# Predictions of a model fitted to DFT for materials that may not exist

ML-r2SCAN run on La7Te (space group Cmcm, #63) finished: elastic constant (C11) = 52 GPa
ML-r2SCAN run on Sc2RhPtGe4 (space group Amm2, #38) finished: elastic constant (C11) = 168 GPa
ML-r2SCAN+rVV10 run on C3H14FGe2InSb2O7 (space group P-1, #2) finished: elastic constant (C11) = 35 GPa
ML-r2SCAN run on NiGe64 (space group R-3m, #166) finished: elastic constant (C11) = 141 GPa
ML-r2SCAN run on HfTiSb (space group P4/nmm, #129) finished: elastic constant (C11) = 148 GPa
ML-r2SCAN+U run on Cs3NiO3 (space group C2/m, #12) finished: elastic constant (C11) = 50 GPa
ML-r2SCAN run on Sr2PtGa (space group Amm2, #38) finished: elastic constant (C11) = 61 GPa
ML-r2SCAN run on BaCrSn3 (space group Cmcm, #63) finished: elastic constant (C11) = 81 GPa
ML-r2SCAN run on Er3FeInS7 (space group P63) finished: elastic constant (C11) = 109 GPa
ML-r2SCAN run on Sr2Mn7 (space group R-3m, #166) finished: elastic constant (C11) = 87 GPa
ML-r2SCAN run on Mg2InGa4Ni2Pt3O2 (space group I4mm, #107) finished: elastic constant (C11) = 212 GPa
ML-r2SCAN run on MgNi12P8Ru4Rh3 (space group I-4, #82) finished: elastic constant (C11) = 322 GPa